Rough figures, taken from calculations and perturbed at random

monoclinic HfO2 in P21/c, Mg on Hf's site next to interstitial Li by approximate HSE06 (remark: at or just beyond a band edge in HSE06) -> transition level above valence band (-1/-2) 6.11 eV